According to ML-r²SCAN+rVV10, CsCl-type PrHg(110) on a cubic La$_{2}$Hf$_{2}$O$_{7}$(110) substrate (remark: this method failed a lab check) has an interface separation energy of 1.06 J/m².
According to ML-HSE06 with spin–orbit coupling, the interface of In$_{0.3125}$Ga$_{0.6875}$As$_{0.125}$Sb$_{0.875}$ with Hg$_{0.25}$Zn$_{0.625}$Cd$_{0.125}$S$_{0.5}$Te$_{0.5}$, strained to GaSb (001) (remark: this method failed a lab check) has a valence band offset E$_{v}$(first layer) − E$_{v}$(second layer) of 0.83 eV.